Properties predicted by machine learning (not calculations).

Calculations on CdZnHfS<sub>4</sub> (P2) with ML-r2SCAN+rVV10 yield a Debye temperature from the mean phonon frequency of 374 K.

With ML-DFT-r2SCAN, we obtain for LaZn<sub>2</sub>NbN<sub>4</sub> (P-1) a Debye temperature from the mean phonon frequency of 631 K.

Calculations on TlSrRuO<sub>4</sub> (P2<sub>1</sub>2<sub>1</sub>2<sub>1</sub>) with ML-DFT-r2SCAN yield a Debye temperature from the mean phonon frequency of 544 K.

With ML-DFT-r2SCAN, we obtain for ScIr<sub>3</sub> (Pm-3m) a Debye temperature from the mean phonon frequency of 286 K.

With ML-r2SCAN+rVV10, we obtain for zinc indium selenide (P-42m) a Debye temperature from the mean phonon frequency of 269 K.

With ML-r2SCAN+rVV10, we obtain for LiBaSb (Pnma) a Debye temperature from the mean phonon frequency of 277 K.

Calculations on SrZnPF (P4/nmm) with ML-DFT-r2SCAN yield a Debye temperature from the mean phonon frequency of 370 K.

Calculations on La5Ti2O12 (C2/m) with ML-DFT-r2SCAN yield a Debye temperature from the mean phonon frequency of 550 K.

With ML-r2SCAN+U, we obtain for K<sub>3</sub>Cr(OH)<sub>6</sub> (R-3c) a Debye temperature from the mean phonon frequency of 1545 K.

Calculations on Tb9Zn6Tc3O25 (I-4) with ML-DFT-r2SCAN yield a Debye temperature from the mean phonon frequency of 605 K.

With ML-DFT-r2SCAN, we obtain for Sc2V2Si (P4/mbm) a Debye temperature from the mean phonon frequency of 397 K.

With ML-DFT-r2SCAN, we obtain for BaYBO<sub>4</sub> (P2<sub>1</sub>/m) a Debye temperature from the mean phonon frequency of 793 K.

Calculations on ZrSnF<sub>6</sub> (R-3) with ML-DFT-r2SCAN yield a Debye temperature from the mean phonon frequency of 443 K.

With ML-DFT-r2SCAN, we obtain for AlPbO(BO3) (Pnma) a Debye temperature from the mean phonon frequency of 952 K.

With ML-DFT-r2SCAN, we obtain for Y10Mg6Ni4PdAu8 (P-3m1) a Debye temperature from the mean phonon frequency of 246 K.

With ML-DFT-r2SCAN, we obtain for CsScO<sub>2</sub> (R-3m) a Debye temperature from the mean phonon frequency of 509 K.